Estimates from a network trained on simulations for known or invented materials (not calculations)

Calculations on amorphous As10Sb10S73Te7 with an ML model of a learned potential yield a density ρ of 3.12 g/cm³. With ML-HSE06, we obtain for F on the S site (F_{S}) in Cu3TaS4 [P-43m, no. 215] (remark: further charges may be stable) a (0/-1) thermodynamic transition level above the valence band edge of 2.64 eV. Calculations on CsHgNiBr6 [C2, no. 5] with ML-r²SCAN+U+rVV10 yield an effective mass (holes) of 6.9 m₀. Calculations on h-BN monolayer contacted by PdBi2 with ML-r²SCAN+rVV10 with HSE06 band edges (remark: this method failed a lab check) yield an electron injection barrier of 2.48 eV. With ML-r²SCAN with HSE06 band edges, we obtain for the Ge(001)–ZrVSi interface (remark: this method failed a lab check) an electron injection barrier of 0.45 eV. With ML-r2SCAN, we obtain for the (11-20) surface of LaAlSn [P63mc] a γ_surf of 0.90 J m-2. With ML-r2SCAN, we obtain for melt-quenched amorphous Mo54Ga37N9 (remark: a learned potential made the glass) an energy of formation from the elements of 0.04 eV/atom. Calculations on SrBiTaO4F2 [Pc, no. 7] (calculated at 300 K) with ML-r2SCAN yield a phonon thermal conductivity of the isotopically pure crystal of 1.29 W/m-K. Calculations on melt-quenched amorphous (Al2O3)0.449(BaO)0.507(SiO2)0.043 with ML-r²SCAN+rVV10 (remark: a learned potential made the glass) yield an energy of formation from the elements of -3.24 eV/atom. With ML-HSE06, we obtain for amorphous S56Al30Y14 oxynitride with 23% N (remark: a learned potential made the glass) an estimated electronic gap counting tail states of 4.52 eV. Calculations on Fdd2 Au2O3(100) on top of 4H SiC(11-20) with ML-r²SCAN+rVV10 with HSE06 band edges yield a valence band lineup (Au2O3 measured from SiC) of -0.32 eV. Calculations on a (100)-oriented CrICl2 surface [C2/m, no. 12] (from the bulk band edges) with ML-r2SCAN yield a valence band maximum below the vacuum level of 6.67 eV.